A fitted model's guesses for known or invented materials:

AgAs (space group P21/c) by ML-r2SCAN → predicted least direct gap 0.6 eV
O24 Sb1 Sc7 Y8 (space group P-1, triclinic) by ML-r2SCAN → predicted least direct gap 3.2 eV
Ca4 Ni1 O5 (space group Pmma, orthorhombic) by ML-HSE06 → predicted least direct gap 4.3 eV
Sn2WO7 (space group P21/c) by ML-r2SCAN+rVV10 → predicted least direct gap 2.4 eV
AgCuAl2Te4 (space group I-42m) by ML-HSE06 → predicted least direct gap 1.5 eV
Ag2 S2 Si1 Te2 Zn1 (space group Fmm2, orthorhombic) by ML-HSEsol → predicted least direct gap 1.0 eV
Bi1 Cl1 Sn1 Te2 (space group Pnma, orthorhombic) by ML-HSE06 → predicted least direct gap 1.2 eV
F21 Sc4 V2 (space group P2, monoclinic) by ML-r2SCAN+U → predicted least direct gap 1.3 eV
Cu1 Mg1 O10 Si4 (space group R-3, rhombohedral) by ML-r2SCAN+U → predicted least direct gap 2.9 eV
Li5 S4 Sc1 (space group Immm, orthorhombic) by ML-HSE06 → predicted least direct gap 3.2 eV
Sr8H16Bi4O2 (space group P21/c) by ML-HSE06 → predicted least direct gap 1.6 eV
Cr1 Dy1 O3 (space group P2$_{1}$/c, monoclinic) by ML-r2SCAN+U (remark: 4f levels left out) → predicted least direct gap 3.0 eV
Cl6 Fr1 Pb1 Pu1 (space group C2/c, monoclinic) by ML-r2SCAN+rVV10 → predicted least direct gap 1.4 eV
Ge3 Pt4 S11 (space group P-3, trigonal) by ML-HSE06 → predicted least direct gap 1.8 eV
Ga1 Nb1 O4 (space group I4$_{1}$md, tetragonal) by ML-HSE06 → predicted least direct gap 3.6 eV
SrCa2GeS4 (space group Pm) by ML-r2SCAN → predicted least direct gap 1.3 eV